To the reader: each result here is what a machine-learned model estimates the named functional would give, not a calculation or measurement. Some random noise has been added.

With estimated r2SCAN, the best-site segregation energy (interface minus semiconductor interior) for the Cl_i defect placed at the Na-on-Si(001) interface (remark: an idealized interface) is -6.40 eV.
Modelling C at an interstitial site at the plane of contact between Ta5Si3 and Si(111) (remark: an idealized interface) with estimated r2SCAN, one finds that the dopant segregation energy (positive if the dopant prefers the semiconductor interior to every interface site) is -2.4 eV.
Result for a single O interstitial at the interface of LaOs2 on Si(111) (remark: an idealized interface), estimated r2SCAN level, solute segregation energy (energy with the dopant at its preferred interface site less that with it in the semiconductor): about -2.0 eV.
For the segregation energy (minimum dopant energy over interface sites minus its energy within the semiconductor) for one Mg atom in place of a host Si atom at the interface between amorphous Y0.8Al0.2O1.5 and Si(001) (remark: an idealized interface; a learned potential made the glass), the estimated r2SCAN value is about -1.1 eV.
[estimated r2SCAN] The interfacial segregation energy (energy at the preferred interface site, taking the semiconductor interior as zero) for an interface between Ta2AlC (MAX phase) and Si(001) containing the Cu interstitial (remark: an idealized interface) is about -1.1 eV.
